Estimates, from a fitted model

# ML-estimated static dielectric constant ε_s; ML-estimated band-gap energy [eV]; ML-estimated thermal conductivity [W/(m K)]; ML-estimated formation enthalpy [eV atom⁻¹]
Ba2CdC2O7 [P-421m], 10.2 4.94 1.58 -2.31
Sr₂GdNbO₆, 31.6 3.98 2.25 -3.37
Mg₄NdB₃O₁₀, 9.5 6.28 3.05 -3.10
CoBeO₂, 10.6 3.35 10.2 -2.14
CaVGaO₅, 20.7 2.98 3.19 -2.69
Ba₃Sr₂Ta₄H₄O₁₇, 29.7 4.26 1.45 -2.87
Al0.81Sc0.19N, 13.2 5.21 7.9 -1.71
Ba0.46Sr0.54TiO3, 651 3.37 4.26 -3.45
Rh₂Se₃, 24.7 0.53 3.99 -0.46
Ca₁.₈Ba₀.₂CoSi₂O₇, 10.5 4.27 2.19 -3.02
O₃Cl₂, 4.76 3.66 2.40 0.01
K₀.₀₁Na₀.₉₉NiF₃, 6.9 5.30 3.66 -2.56
Ba1.2NdCd2.8B3O10, 12.1 3.74 1.80 -2.55
YbBiO₃, 30.2 3.29 2.38 -2.57
RbSrF₃, 7.1 10.25 2.37 -3.67
Ca₂EuNbO₆, 27.4 3.25 2.57 -3.36
YNbGa6O13, 20.2 4.12 2.49 -2.55
Pt₀.₀₃Sn₀.₉₇O₂, 12.6 3.65 69 -1.95
NdBePO, 18.0 2.00 5.7 -2.22
GeC, 10.1 2.58 536 0.12
orthorhombic LaTaSiO₆ [Pbcn], 24.0 4.84 2.69 -3.39
Nd₂MgZrO₆, 22.4 5.13 3.07 -3.66
Nd₂MnZnO₆, 21.8 2.10 2.31 -2.89
Ca₃WS₄.₈O₁.₂, 14.3 2.05 1.44 -1.90
ErHfTaO₆, 22.3 4.46 2.62 -3.61
SmTaTiS6, 45.2 0.72 1.48 -1.56
AuLa₃O₆, 17.4 2.62 2.61 -2.94
Ba₃Ca₀.₂Ni₀.₈Nb₂O₉, 32.9 3.28 2.27 -3.04
Sr(CO₃)₂, 6.2 6.22 2.14 -1.89
YbPrS3 [P-3m1], 19.4 1.79 1.40 -2.28
Ba₀.₆Zn₀.₄O, 15.2 4.05 1.64 -2.50
HgCl0.96I0.04, 13.9 3.33 0.489 -0.67